Please note that all values here are machine-learned estimates of the indicated method's results, not actual calculations or measurements. Some random noise has been added.

Checked the surrogate HSE06 binding energy (drop in energy from two distant neutral defects to one neutral pair) for a pair of adjacent defects in monolayer MoTe2 comprising an adsorbed Cr atom and Zn on the Te sublattice and got 0.3 eV.
The surrogate HSE06 prediction for the defect-pair binding energy of substitutional Bi on the F site and Au occupying one Ca site in adjacent positions in the fluorite CaF2 lattice (remark: all defects neutral) is 4.79 eV.
The neutral-state binding energy that surrogate HSE06 assigns to one B atom in place of a host Ge atom paired with substitutional H on the O site at nearest-neighbour distance in rutile GeO2 is about 1.97 eV.
If surrogate HSE06 is used for the Br_O substitutional defect paired with an interstitial Zn atom at nearest-neighbour distance in GeO2 (P42/mnm), the resulting pair binding energy (neutral charge states, negative if unbound) is -0.2 eV.
When Mo on the In sublattice and one C atom in place of a host P atom on neighbouring sites in zinc-blende InP (remark: all defects neutral) is treated with surrogate HSE06, the pairwise binding energy is 0.8 eV.
The binding energy (separated minus paired, all defects neutral) obtained with surrogate HSE06 for the Co interstitial immediately neighbouring an interstitial O atom in wurtzite AlN is 3.85 eV.
